Surrogate-model predictions for real and hypothetical materials

With ML-r²SCAN with HSE06 band edges, we obtain for Oᵢ in orthorhombic lithium metaarsenate (LiAsO₃) (space group P2₁2₁2₁) (remark: further charges may be stable) a (1−/0) charge transition level above the VBM of 3.25 eV.
Calculations on a CuPd(110) coating on YAlO₃(001) (orthorhombic perovskite structure) with ML-r²SCAN+rVV10 with HSE06 band edges yield a φ_Bn of 3.94 eV.
With ML-r²SCAN with HSE06's shift, we obtain for a-Ga₂O₃-WO₃-Al₂O₃-ZnO (25 mol% Ga₂O₃, 18.6 mol% ZnO and 17.9 mol% Al₂O₃, balance WO₃) (remark: a learned potential made the glass; this method failed a lab check) an estimated optical band gap E_g from the Tauc plot of 4.31 eV.
Calculations on ReO3 on c-BN(001) with ML-r2SCAN yield an interface energy per unit area of -2.43 J m-2.
Calculations on tetragonal SrHBr(001) grown on orthorhombic MgTe₂O₅(010) with ML-r²SCAN+rVV10 (remark: this method failed a lab check) yield a work of separation per unit area of 0.29 J m-2.
With ML-r2SCAN, we obtain for the (112̄0) facet of trigonal Sr₂₄Hf₅MoO₃₆ (space group P3̄) a surface energy per unit area of 0.85 J m-2.
Calculations on tetragonal Ta₆Nb₁₅Fe₅B₂Pt₄ (space group I4/mmm) with ML-r2SCAN yield an estimated bandgap energy of 0.00 eV.
Calculations on vacancy-mediated Ba self-diffusion in rhombohedral Ba₄SnO₆ (space group R3̄c) (ion charge: 2, path: the easiest) with ML-r²SCAN on a learned potential's paths yield a migration barrier of 1.41 eV.
Calculations on bcc Cr(100) grown on orthorhombic CaCl₂(010) with ML-r²SCAN+rVV10 (remark: this method failed a lab check) yield a work of separation per unit area of 0.53 J m-2.
With ML-r²SCAN+rVV10, we obtain for the (111) facet of monoclinic KLiCu₆S₄ (space group Cm) a surface energy per unit area of 0.52 J m-2.
With ML-HSE06 + spin-orbit coupling, we obtain for the ZnCdSe (68.75% Zn)–HgMgS (6.25% Hg) heterointerface grown on InP(001) (remark: this method failed a lab check) a conduction-band offset (Hg₀.₀₆₂₅Mg₀.₉₃₇₅S minus Zn₀.₆₈₇₅Cd₀.₃₁₂₅Se) of 0.58 eV.
With ML-HSE06, we obtain for CoNiSi (space group Pnma) an estimated bandgap energy of 0.00 eV.
Calculations on the Ti₅Sn₃/Si(111) interface, with interfacial F with ML-r²SCAN with HSE06 band edges (remark: this method failed a lab check) yield a φ_Bn of 0.36 eV.
With ML-G0W0 with spin-orbit coupling, we obtain for monoclinic Cs₂YNpSe₄ (space group P2/m) an estimated bandgap energy of 1.60 eV.
Calculations on monoclinic ScHgO(VO₄) (space group C2/c) with ML-r2SCAN yield an electron effective mass of 1.46 m0.
With ML-r2SCAN, we obtain for orthorhombic Ho₆UO₁₂ (space group Cmcm) a hole effective mass of 3.18 m0.
Calculations on a Ni(111) coating on BaWO₄(101) (scheelite structure) with ML-r²SCAN+rVV10 (remark: this method failed a lab check) yield an interface separation energy of 0.63 J m-2.
Calculations on the (10-10) surface of Ti6ZnC2 (space group P63/mmc) with ML-r2SCAN yield a work function of 3.76 eV.
Calculations on K2Hf3OBr12 (space group R-3m) (at 300 K) with ML-r2SCAN yield a κ_L (isotopically pure) of 0.41 W/m·K.
With ML-r2SCAN, we obtain for orthorhombic Ca₄HfZr₂TiO₁₂ (space group I222) a hole effective mass of 2.52 m0.
With ML-r2SCAN, we obtain for CrNi2Cu4 (space group R-3m) a modulus of rigidity (G) of 69 GPa.
With ML-r²SCAN with HSE06 band edges, we obtain for Ge_B in monoclinic Sr₃B₂S₆ (space group C2/c) (at the defect's most favorable μ limit) (remark: further charges may be stable) an E_form (E_F at midgap) of 1.33 eV.
With ML-r²SCAN+rVV10, we obtain for double-layer Mn₃Te₄ (remark: this method failed a lab check) a separation energy per unit area of 0.505 J m-2.
Calculations on rhombohedral Mg₆Nb₇C₁₄ (space group R3̄) with ML-r2SCAN yield a modulus of rigidity (G) of 121 GPa.